Approximate values from a learned model (not calculations).

[ML-r2SCAN with HSE06's shift] amorphous As32Ge11Au57 (remark: a learned potential made the glass; this method failed a lab check): estimated Tauc gap = 1.63 eV
[ML-r2SCAN with HSE06 band edges] Ag3Sb/InGaP2(110) (remark: this method failed a lab check): electron barrier = 1.06 eV
[ML-r2SCAN meta-GGA] MgFe3SiNiSe2 (space group P4/mmm), (112)-oriented surface: work function = 4.41 eV
[ML-r2SCAN meta-GGA] amorphous (TiO2)0.667(La2O3)0.333 (remark: a learned potential made the glass): static dielectric constant = 24.8